CeGe3O8 (P1, triclinic) by ML-DFT (r2SCAN) => maximum thickness-mode electromechanical coupling coefficient k_t² 5.41 %
LaRhTaO6 (P312) by ML-PBEsol+U => maximum thickness-mode electromechanical coupling coefficient k_t² 0.23 %